Estimates, from a fitted model

Columns: ML-estimated elastic constant C13 [GPa]; ML-estimated highest Raman-active frequency [cm⁻¹]; ML-estimated hardness H [GPa]
SrMn2P2O8, 60 1143 4.39
CeSnO4, 113 651 9.8
Gd0.92Ce0.08, 20.8 126 0.73
Cl2Mn1.92Co0.08O4Ba3, 42.2 530 2.77
Ti0.9Rh0.1 (space group P63/mmc), 78 291 3.93
Ba0.4Re0.6, 18.9 241 3.47
BeCoH4O4, 36.5 3711 3.73
tetragonal Sn0.9Ge0.1 (space group I4_1/amd), 38.5 149 0.58